Machine-learning estimates, not calculations

Formula & Functional & Remark & Interfacial work of separation [J/m^2] \\
\hline
I4/mmm ZrH2(101) on Im-3m Li(111) & estimated r2SCAN+rVV10 & - & 1.37 \\
WSi$_2$ (110)/cubic TaN (100) stack & estimated r2SCAN+rVV10 & - & 3.21 \\
NbAs (001)/Cu$_3$Al (100) stack & estimated r2SCAN+rVV10 & - & 3.95 \\
Ir$_3$Ge$_7$ (100)/PtAs$_2$ (100) stack & estimated r2SCAN+rVV10 & this method failed a lab check: work of separation & 2.16 \\
Fe$_3$Al (100)/Cu$_3$Al (001) stack & estimated r2SCAN+rVV10 & - & 3.25 \\
Ir (111)/Pd$_4$S (100) stack & estimated r2SCAN+rVV10 & - & 3.75 \\
TiSe$_2$ (0001)/Cu (110) stack & estimated r2SCAN+rVV10 & - & 1.36 \\
I4/mmm HfH2(112) on Immm V3B4(001) & estimated r2SCAN+rVV10 & - & 3.54 \\
ZrRu (100)/Ni$_2$Si (100) stack & estimated r2SCAN+rVV10 & - & 4.68 \\
WC (10$\bar{1}$0)/TaBO$_4$ (110) stack & estimated r2SCAN+rVV10 & this method failed a lab check: work of separation & 1.15 \\
TiSi$_2$ (010) [Fddd]/Nd (0001) stack & estimated r2SCAN+rVV10 & - & 2.6 \\
Fddd TiSi2(001) on I4/mmm Mn2Au(110) & estimated r2SCAN+rVV10 & - & 3.38 \\